These calculated values have been blurred a little, so none is exact

{"compound": "HfZrO4", "space_group": "Pc", "system": "nearest-neighbor pair of F in place of one O atom and Al in place of one Hf atom, an ordered alloy", "method": "approximate HSE06", "fixed-charge binding energy (q = +1) [eV]": 0.68}
{"compound": "cubic ZnSe", "system": "Al on Zn's site next to Li on Zn's site", "method": "approximate HSE06", "binding energy (positive if they attract) (Al_Zn(+1) + Li_Zn(-1) → Al_Zn–Li_Zn(0)) [eV]": 0.47}
{"compound": "silicon", "system": "N on Si's site next to interstitial O", "method": "approximate HSE06", "neutral binding energy [eV]": 0.81}
{"compound": "4H-SiC", "system": "Cl_C substitutional defect next to the N_i defect", "method": "approximate HSE06", "remark": "Cl_C–N_i(+2) is lower with its parts further apart; N_i can rearrange into a lower defect", "binding energy of the pair in charge state +2 [eV]": 1.19}
{"compound": "monoclinic HfO2", "system": "S_O substitution beside F replacing an O atom", "method": "approximate HSE06", "remark": "F_O–S_O(+7) is lower with its parts further apart; F_O–S_O(+7) may not be converged; the host may rearrange around S_O(+6); S_O(+6) may not be converged; a level of F_O–S_O may be missing", "binding energy of the pair in charge state +7 [eV]": -0.96}
{"compound": "anatase TiO2", "system": "Mg substituting for Ti in the first coordination shell of one Mg atom in place of a host Ti atom", "method": "approximate HSE06", "binding energy (attraction positive) for Mg_Ti(-2) + Mg_Ti(-2) → Mg_Ti–Mg_Ti(-4) [eV]": -0.04}
{"compound": "cubic BN", "system": "C occupying one B site adjacent to Si on the B sublattice", "method": "approximate HSE06", "binding energy of the 0 complex [eV]": 1.79}
{"compound": "zinc-blende AlAs", "space_group": "F-43m", "system": "Si_Al-H_i pair", "method": "approximate HSE06", "energy lowering upon pairing, Si_Al(+1) + H_i(-1) → Si_Al–H_i(0) [eV]": 0.33}
{"compound": "β-Si3N4", "system": "empty N lattice site as a nearest neighbour of Ti substituting for Si", "method": "approximate HSE06", "equilibrium binding energy at the valence band's top [eV]": 0.74}
{"compound": "InGaZnO4", "space_group": "P2/m", "system": "N_O substitution beside gallium on the zinc site, an ordered alloy", "method": "approximate HSE06", "remark": "Ga_Zn–N_O(+4) may not be converged; the host may rearrange around N_O(+3); N_O(+3) may not be converged", "binding energy (positive if they attract) (Ga_Zn(+1) + N_O(+3) → Ga_Zn–N_O(+4)) [eV]": -1.19}
{"compound": "alpha-Al2O3", "space_group": "R-3c", "system": "Mg on the Al sublattice and the Zn-on-Al substitution on neighbouring sites", "method": "approximate HSE06", "fixed-charge binding energy for Mg_Al(0) + Zn_Al(+1) → Mg_Al–Zn_Al(+1) [eV]": 0.21}
{"compound": "ZB InP", "system": "Si on In's site next to a vacancy of P", "method": "approximate HSE06", "binding energy for Si_In(+1) + v_P(-1) → Si_In–v_P(0) [eV]": 0.4}
{"compound": "diamond (C)", "system": "Sn at a C site beside Si in place of one C atom", "method": "approximate HSE06", "stabilization energy of the pair in Si_C(0) + Sn_C(0) + h⁺ → Si_C–Sn_C(+1) [eV]": -1.93}
{"compound": "hafnon (HfSiO4)", "system": "Y_Hf substitution beside Al replacing a Si atom", "method": "approximate HSE06", "binding energy (positive if they attract) (Al_Si(0) + Y_Hf(-1) → Al_Si–Y_Hf(-1)) [eV]": 0.24}
{"compound": "germanium", "system": "1NN complex of Si at a site normally held by Ge with one N atom in place of a host Ge atom", "method": "approximate HSE06", "complex binding energy, N_Ge(-1) + Si_Ge(0) → N_Ge–Si_Ge(-1) [eV]": 0.51}
{"compound": "β-Ga2O3", "system": "N substituting for O directly beside a vacant Ga site", "method": "approximate HSE06", "remark": "N_O–v_Ga(-4) may not be converged; N_O–v_Ga can rearrange into a lower defect; v_Ga can rearrange into a lower defect", "binding energy (positive if they attract) (Fermi level at the conduction band's bottom) [eV]": -1.52}
{"compound": "hexagonal La2O3", "system": "F-on-O substitution directly beside the V_O defect", "method": "approximate HSE06", "energy released by the reaction F_O(+1) + v_O(+2) → F_O–v_O(+3) [eV]": -0.56}
{"compound": "bixbyite In2O3", "system": "N-on-O substitution with Mg at a site normally held by In as its nearest neighbour", "method": "approximate HSE06", "fixed-charge binding energy (q = +1) [eV]": 1.88}
{"compound": "fluorite CeO2", "system": "nearest-neighbor pair of a missing O atom and Sc at a Ce site", "method": "approximate HSE06", "remark": "a lower state of Sc_Ce–v_O(0) may be missing; a lower state of v_O(0) may be missing", "E_B (neutral) [eV]": 3.23}
{"compound": "wurtzite ZnO", "system": "first-neighbour pair formed by Al at a site normally held by Zn and one In atom in place of a host Zn atom", "method": "approximate HSE06", "pair binding energy for a Fermi level at the valence band's top [eV]": -0.68}
{"compound": "sinoite (Si2N2O)", "system": "complex of aluminum replacing a silicon atom and carbon on the nitrogen site", "method": "approximate HSE06", "reaction energy gain for Al_Si(0) + C_N(0) → Al_Si–C_N(0) [eV]": 0.5}
{"compound": "wurtzite GaN", "system": "first-neighbour pair formed by a vacancy left by a missing Ga atom and Be substituting for Ga", "method": "approximate HSE06", "remark": "Be_Ga–v_Ga(+1) can rearrange into a lower defect; the host may rearrange around Be_Ga–v_Ga(+1); Be_Ga–v_Ga can rearrange into a lower defect", "binding energy associated with Be_Ga(0) + v_Ga(+1) → Be_Ga–v_Ga(+1) [eV]": 0.99}
{"compound": "monoclinic ZrO2", "space_group": "P21/c", "system": "Cl on O's site next to Y on Zr's site", "method": "approximate HSE06", "binding energy (positive if they attract) (Fermi level at mid-gap) [eV]": 0.57}
{"compound": "romarchite (SnO)", "system": "complex of a vacant O site and a vacant Sn site", "method": "approximate HSE06", "complex binding energy with E_F at the conduction band's bottom [eV]": 0.45}